Machine-learning estimates, not calculations

[ML-r2SCAN+rVV10] Fe(110) on Sr-ended SrMoO3(001) (cubic perovskite structure) (remark: this method has passed no lab check, and failed one on pairs that react): work of separation = 1.39 J/m²
[ML-r2SCAN+rVV10] Fe2B(101)/PaAs(100) interface: work of separation = 3.45 J/m²
[ML-r2SCAN+rVV10] Fm-3m YH2(110) on Fm-3m NbN(100): work of separation = 1.87 J/m²
[ML-r2SCAN+rVV10] SiC(110) [F-43m]/YTaO4(010) interface: work of separation = 1.61 J/m²
[ML-r2SCAN+rVV10] VTc(100)/ThSe2(101) interface (remark: this method failed a lab check: work of separation): work of separation = 2.25 J/m²
[ML-r2SCAN+rVV10] MoB2(01−12)–Al3Sc(111) interface (remark: this method has passed no lab check, and failed one on pairs that react): work of separation = 3.18 J/m²
[ML-r2SCAN+rVV10] BaZrO3(100)/Ag2SO4(001) interface: work of separation = 1.09 J/m²
[ML-r2SCAN+rVV10] LiTaO3(10−10)–Ba(110) interface (remark: this method failed a lab check: a work of adhesion's change between two substrates): work of separation = 1.23 J/m²
[ML-r2SCAN+rVV10] MgPdF6(01-12)/Bi2O3(010) interface: work of separation = 0.47 J/m²
[ML-r2SCAN+rVV10] ScB2(0001)/HfW2(111) interface: work of separation = 8.57 J/m²
[ML-r2SCAN+rVV10] PrB6(111)/monoclinic MoO2(100) interface: work of separation = 1.83 J/m²
[ML-r2SCAN+rVV10] RuO2(100)–Ta(110) interface (remark: this method has passed no lab check, and failed one on pairs that react): work of separation = 5.25 J/m²
[ML-r2SCAN+rVV10] YTaO4(001)/Cr2O3(01-12) interface: work of separation = 2.38 J/m²
[ML-r2SCAN+rVV10] β-W(100)/Pb(110) interface: work of separation = 2.64 J/m²
[ML-r2SCAN+rVV10] YCu5(0001)/TiAl(101) interface: work of separation = 3.79 J/m²
[ML-r2SCAN+rVV10] YB-ended YB2(11−21)–Ce(001) interface (remark: this method has passed no lab check, and failed one on pairs that react): work of separation = 2.57 J/m²
[ML-r2SCAN+rVV10] Ho(10-11)/Hf(0001) interface: work of separation = 2.89 J/m²
[ML-r2SCAN+rVV10] KErS2(0001)/CaSO4(100) interface: work of separation = 0.28 J/m²
[ML-r2SCAN+rVV10] PdCu3(111)/Sb2Te3(0001) interface (remark: this method failed a lab check: work of separation): work of separation = 1.16 J/m²
[ML-r2SCAN+rVV10] Im-3m Mo(110) on P42/mnm Ti2N(210): work of separation = 4.38 J/m²
[ML-r2SCAN+rVV10] Pt2Si(101)/BiOI(001) interface (remark: this method failed a lab check: work of separation): work of separation = 0.56 J/m²
[ML-r2SCAN+rVV10] P63/mmc GaSe(0001) on Ama2 Sr2SnS4(010): work of separation = 0.25 J/m²
[ML-r2SCAN+rVV10] Cu2HgSiTe4(103)/CuAlTe2(103) interface: work of separation = 0.94 J/m²
[ML-r2SCAN+rVV10] tetragonal MoO2(101)/TlF(100) interface (remark: this method failed a lab check: work of separation): work of separation = 0.66 J/m²